ML-HSE06 gives Ac2Ga3Co3O12 in P-1, #2 a predicted band gap of 3.3 eV.
ML-HSE06 predicts that Mg3AlSi2Ru2 in R3, #146 has a predicted band gap of 0.0 eV.
ML-HSE06 predicts that Ni6PtO8 in Fm-3m, #225 has a predicted band gap of 3.9 eV.
ML-HSE06 gives NaTi5O3 in P-3m1, #164 a predicted band gap of 0.0 eV.